crystal	symmetry	case	functional	remark	result
bilayer Pt3AsSe4I	-	-	ML-r2SCAN+rVV10	this method failed a lab check	ideal work of separation 0.350 J/m^2
orthorhombic strontium carbonate (SrCO$_3$)	No. 63	strontium-on-carbon antisite (Sr$_\text{C}$)	ML-DD-RSH-CAM	further charges may be stable	(1+/0) level relative to the valence band maximum 2.90 eV
amorphous Ga31Se69	-	-	ML-r2SCAN+rVV10	a learned potential made the glass	dens. 4.58 g/cm3
orthorhombic AuSc$_4$	No. 68	-	ML-DFT-r2SCAN	-	orientation-averaged linear expansion coefficient α(300 K) 11.1 10⁻⁶/K
cubic MgPd(110)/cubic CrN(100) stack	-	-	ML-r2SCAN+rVV10	this method failed a lab check	work of separation W$_{sep}$ 1.74 J/m^2
tetragonal CaY$_2$SnN	No. 123	-	ML-DFT-r2SCAN	-	B$_0$ 83 GPa
CaPd2Au3	P6/mmm	-	ML-DFT-r2SCAN	-	shear modulus G 41.9 GPa
Mg4CdSn3S11	P42/nmc	-	ML-DFT-r2SCAN	-	hole effective mass m$_h$* 2.03 mₑ
amorphous Hf73La27 oxynitride with 32% N	-	-	ML-r2SCAN+rVV10	a learned potential made the glass	Young's modulus 126 GPa
orthorhombic InFe$_3$Mo$_6$O$_{24}$	No. 67	(110) slab, from the bulk band edges	ML-DFT-HSE06	-	E$_{vac}$ − E$_{VBM}$ 10.08 eV
trigonal Ge$_2$Bi	No. 164	(01-11) slab	ML-DFT-r2SCAN	-	meta-GGA (r2SCAN) adsorption energy for *F -0.75 eV
junction between GaAs$_{1-x}$P$_x$ (x = 0.5) and InAs, strained to Hg$_{0.1875}$Mg$_{0.8125}$S (001)	-	-	ML-HSE06 with spin–orbit coupling	this method failed a lab check	valence band step from the second layer to the first layer -0.42 eV
UB6O12	R-3	-	ML-r2SCAN+rVV10	-	E$_f$ -2.66 eV per atom
tetragonal Sc$_2$BC$_2$	No. 139	(110) slab	an ML model of the study of adsorption in HSE06+D4 (starting from r2SCAN's structures)	-	adsorption energy ΔE_H calculated with HSE06+D4 -0.76 eV
AgPtIrO6	P-31c	-	ML-DFT-r2SCAN	-	B$_0$ 102 GPa
tetragonal LaCoP$_2$	No. 129	(001) slab	ML-r2SCAN+rVV10	-	work function φ 4.25 eV
amorphous Co54B31Si9Sc6	-	-	ML-DFT-r2SCAN	a learned potential made the glass	dens. 6.96 g/cm3
Sr2Sc2O5	C2	-	ML-r2SCANh	-	E$_f$ -3.47 eV per atom
monoclinic lanthanum calcium borate (CaLa$_2$B$_{10}$O$_{19}$)	No. 5	absolute temperature 300 K	ML-DFT-r2SCAN	-	phonon thermal conductivity of the isotopically pure crystal 5.3 W/mK
amorphous SiO2/HfO2 with an oxide layer of 75% In and 25% V	-	-	ML-DFT-r2SCAN	a learned potential made the glass; this method failed a lab check; the HfO2 is largely crystalline	threshold voltage shift ΔV$_{th}$ -0.130 V
monoclinic CrSi$_{11}$O$_{25}$	No. 3	-	ML-DFT-r2SCAN	-	hole effective mass m$_h$* 13.2 mₑ
cubic TiN(100) on hexagonal GaN(11-20)	-	-	ML-r2SCAN+rVV10 with HSE06 band edges	this method failed a lab check	Schottky barrier to the conduction band 0.83 eV
tetragonal SnGeO$_4$	No. 109	nitrogen atom occupying an oxygen lattice site (N$_\text{O}$)	ML-DFT-HSE06	further charges may be stable	(0/1-) level relative to the valence band maximum 2.20 eV
In0.375Ga0.625As0.4375P0.5625/ZnSe on Ge(110)	-	-	ML-HSE06 with spin–orbit coupling	this method failed a lab check	valence band step from the second layer to the first layer 0.77 eV